Output of a DFT surrogate for real and hypothetical materials (not simulated directly).

compound & functional & remark & interfacial work of separation [J m⁻²] \\
\hline
MgO (001) covered by W (110) & ML-r²SCAN+rVV10 & this method failed a lab check & 0.91 \\
β-gallia-type Al$_{2}$O$_{3}$ (100) covered by Y (0001) & ML-r²SCAN+rVV10 & this method failed a lab check & 0.92 \\
NiAl(110) on La-ended La2SiO5(010) (X1 oxyorthosilicate structure) & ML-r²SCAN+rVV10 & this method failed a lab check & 1.00 \\
Ni$_{2}$B (101) covered by Os (0001) & ML-r²SCAN+rVV10 & this method failed a lab check & 4.93 \\
Mo-terminated SrMoO$_{3}$ (001) covered by Rh (111) & ML-r²SCAN+rVV10 & this method failed a lab check & 2.69 \\
Nb(110) on Mo2C(110) (ζ-Fe2N structure) & ML-r²SCAN+rVV10 & this method failed a lab check & 4.62 \\
rock salt-type TaN (110) covered by W (110) & ML-r²SCAN+rVV10 & this method failed a lab check & 4.81 \\
CaF$_{2}$ (111) covered by Rh (001) & ML-r²SCAN+rVV10 & this method failed a lab check & 0.59 \\